Calculated results with some random noise added

crystal	space group	case	functional	result
monoclinic Ga2O3	-	Sn substitutional on Ga paired with a Li substitutional on Ga	approximate HSE06	binding energy (positive if they attract) (Li_Ga(-2) + Sn_Ga(+1) → Li_Ga–Sn_Ga(-1)) 1.17 eV
wurtzite GaN	P63mc	Fe on Ga's site next to interstitial Li	approximate HSE06	binding energy (positive if they attract) (Fe_Ga(-1) + Li_i(+1) → Fe_Ga–Li_i(0)) 0.85 eV
m-HfO2	-	La substitutional on Hf paired with a F substitutional on O	approximate HSE06	binding energy (positive if they attract) (F_O(+1) + La_Hf(0) → F_O–La_Hf(+1)) 0.28 eV
monoclinic ZrO2	P21/c	C on O's site next to Sr on Zr's site	approximate HSE06	binding energy (positive if they attract) (C_O(+1) + Sr_Zr(-2) → C_O–Sr_Zr(-1)) 1.47 eV
alpha-quartz SiO2	-	O vacancy paired with a Mg substitutional on Si	approximate HSE06	binding energy (positive if they attract) (Mg_Si(-2) + v_O(0) → Mg_Si–v_O(-2)) 0.56 eV
wurtzite AlN	-	Ti substitutional on Al paired with an O substitutional on N	approximate HSE06	binding energy (positive if they attract) (O_N(+1) + Ti_Al(0) → O_N–Ti_Al(+1)) 0.43 eV